Machine-learning estimates, not calculations

Calculations on Sr in place of one Hf atom beside As on the Hf site in monoclinic HfO2 with ML-predicted HSE06 (remark: shallow levels aren't counted) yield a (+1/-1) level measured from the valence band maximum of 1.18 eV. Calculations on In(C) diffusing via V(C) in charge state -2 in SiC [F-43m] (3C) with ML-estimated HSE06 yield a migration barrier of 5.59 eV.